At the ML-r²SCAN+rVV10 level, the (10-1) surface of C3H6NNaO4 (P21/c) shows a VBM depth below vacuum of 5.74 eV.

At the ML-r²SCAN+rVV10 with HSE06 band edges level, the cubic HfO2 (111)/WS2 (0001) heterojunction shows a valence band lineup (HfO2 measured from WS2) of -2.37 eV.

According to ML-r²SCAN+rVV10 with HSE06 band edges, the AgI (111)A/TeO2 (100) heterojunction, fit 3 has a valence band lineup (AgI measured from TeO2) of 1.45 eV.

At the ML-r2SCAN level, trigonal V2W (P-3m1, no. 164) (remark: without LO-TO splitting) shows a highest-frequency Γ mode without LO–TO splitting of 304 cm-1.